Machine-learning estimates, not calculations

Crystal; Functional; Work of separation [J/m²]
bcc Mo(111) on top of B2 PrMg(100); ML-estimated r2SCAN+rVV10; 3.25
Pnma Pd3B(001) on I4/mmm TiH2(101); ML-estimated r2SCAN+rVV10; 2.46
fcc Cu(100) on top of L12 HfIr3(100); ML-estimated r2SCAN+rVV10; 4.2
Im-3m Nb(110) on Fm-3m TaC(100); ML-estimated r2SCAN+rVV10; 3.81